Surrogate-model predictions

{"compound": "sphalerite (zinc monosulfide)", "system": "interstitial H atom next to W substituting for Zn (H(i)–W(Zn))", "method": "ML-predicted HSE06", "binding energy for neutral pair from neutral constituents (positive means attraction) [eV]": 1.81}
{"compound": "rutile tin(IV) oxide", "space_group": "P4_2/mnm", "system": "interstitial Co atom next to a missing Sn atom (Co(i)–v(Sn))", "method": "ML-HSE06", "binding energy for neutral pair from neutral constituents (positive means attraction) [eV]": 5.2}
{"compound": "monoclinic ZrO2", "space_group": "P21/c", "system": "Ta on Zr's site next to Zn on Zr's site", "method": "ML-estimated HSE06", "binding energy for neutral pair from neutral constituents (positive means attraction) [eV]": 3.78}
{"compound": "α-gallium mononitride", "system": "N self-interstitial next to C substituting for N (N(i)–C(N))", "method": "estimated HSE06", "binding energy for C(N)⁺ + N(i)³⁺ → (C(N)–N(i))⁴⁺ (positive means attraction) [eV]": 3.56}
{"compound": "HfO2 (hafnium(IV) oxide)", "space_group": "Pca2_1", "system": "W substituting for Hf next to Ti substituting for Hf (W(Hf)–Ti(Hf))", "method": "ML-estimated HSE06", "binding energy for Fermi level at the host's own trapped hole's level (positive means attraction) [eV]": -0.02}
{"compound": "bixbyite diindium trioxide", "system": "interstitial N atom next to Zn substituting for In (N(i)–Zn(In))", "method": "ML-estimated HSE06", "binding energy for neutral pair from neutral constituents (positive means attraction) [eV]": 2.3}
{"compound": "diamond cubic elemental silicon", "space_group": "Fd-3m", "system": "interstitial Li atom next to an interstitial Fe atom (Li(i)–Fe(i))", "method": "estimated HSE06", "remark": "shallow levels aren't counted", "ε(+/2+) − E_v [eV]": 0.31}
{"compound": "quartz (silicon(IV) oxide)", "space_group": "P3_221", "system": "interstitial Cu atom next to Ge substituting for Si (Cu(i)–Ge(Si))", "method": "ML-estimated HSE06", "remark": "shallow levels aren't counted", "ε(−/+) − E_v [eV]": 5.02}
{"compound": "hafnon (hafnium(IV) silicate)", "system": "missing Hf atom next to Sn substituting for Si (v(Hf)–Sn(Si))", "method": "ML-estimated HSE06", "remark": "shallow levels aren't counted", "ε(2−/0) − E_v [eV]": 1.86}
{"compound": "rhombohedral LaAlO3", "space_group": "R-3c", "system": "Mn on La's site next to Nb on La's site", "method": "surrogate HSE06", "binding energy for neutral pair from neutral constituents (positive means attraction) [eV]": 2.41}
{"compound": "3C-carborundum", "system": "interstitial Cu atom next to a missing Si atom (Cu(i)–v(Si))", "method": "ML-predicted HSE06", "remark": "shallow levels aren't counted", "ε(0/+) − E_v [eV]": 0.28}
{"compound": "cubic aluminium arsenide", "system": "missing Al atom next to Hf substituting for Al (v(Al)–Hf(Al))", "method": "ML-predicted HSE06", "remark": "shallow levels aren't counted", "E_c − ε(0/+) [eV]": 1.78}